# Approximate values from a learned model for materials that may not exist (not calculations)

Calculations on monoclinic Mn1 Mo14 V1 [P2/m] with ML-DFT (r2SCAN) yield an interband imaginary permittivity ε″ at 2 eV of 31.2. Calculations on orthorhombic B1 Ni1 Pt2 [Pmmn] with ML-DFT (r2SCAN) yield an interband imaginary permittivity ε″ at 2 eV of 18.9.